Machine-learning estimates, not calculations

1. polar orthorhombic HfO2, nearest-neighbor pair of a nickel interstitial and an oxygen vacancy: ML-HSE06 (remark: shallow levels aren't counted) -1/-2 level relative to the VBM 5.2 eV